Surrogate-model predictions

With estimated r²SCAN+rVV10, we obtain for cubic Laves phase ScNi2(100) on top of L21 Co2FeAl(111) a separation work of 4.23 J/m2.